# Neural-network predictions for possibly hypothetical materials

With ML-r2SCAN shifted to the HSE06 gap, we obtain for monoclinic CsTcOF$_6$ [P2$_1$/c, no. 14] a birefringence Δn at long wavelengths of 0.055.